formula	method	remark	energy per unit area required to separate the layers [J m⁻²]
bilayer AgIO3	ML-r2SCAN+rVV10	this method failed a lab check	0.74
BL CuC2NH2Br	ML-r2SCAN+rVV10	this method failed a lab check	0.27